# Properties predicted by machine learning for possibly hypothetical materials (not calculations)

ML-DD-r2SCANH with spin-orbit coupling run on Fr₂Te (Fm3̄m) finished: estimated band gap = 2.94 eV
ML-r2SCAN+rVV10 run on antifluorite K₂Te (111)/fcc Pb (110) interface (remark: this method failed a lab check) finished: work of separation = 0.39 J/m²
ML-r2SCAN+rVV10 with HSE06 band edges run on orthorhombic Si₂N₂O (100)/orthorhombic Rb₂PtS₂ (001) interface finished: valence offset (film less substrate) = -3.78 eV
ML-HSE run on Ba₂VN₄ (P2₁/c) finished: electronic permittivity = 6.34